Q: What does ML-r2SCAN give for a Hg$_{2}$Ge$_{2}$FP$_{3}$(201) slab (#5)?
A: The ionization potential (IP) is 5.41 eV.

Q: What does ML-r2SCAN+rVV10 give for a LaRbSiS$_{4}$(101) slab (#62)?
A: The ionization potential (IP) is 4.90 eV.

Q: What does ML-r2SCAN give for the AlCl4 (112) surface (I4_1/amd)?
A: The ionization potential (IP) is 7.77 eV.

Task: estimate the ML-r2SCAN result for a SrRaO$_{2}$(10$\bar{1}$4) slab (#166).
Answer: ionization potential (IP) 3.25 eV

Task: estimate the ML-r2SCAN result for a SiZnS$_{2}$(101) slab (#122).
Answer: ionization potential (IP) 5.51 eV

Task: estimate the ML-r2SCAN result for a SnAg$_{2}$RaTe$_{4}$(100) slab (#23).
Answer: ionization potential (IP) 5.09 eV

Q: What does ML-r2SCAN+rVV10 give for the (010) surface of Sb4S7Se (P21/c)?
A: The ionization potential (IP) is 5.66 eV.

Q: What does ML-r2SCAN give for the (001) surface plane of cesium monouranate (Cs$_{2}$UO$_{4}$) (#139)?
A: The ionization potential (IP) is 3.42 eV.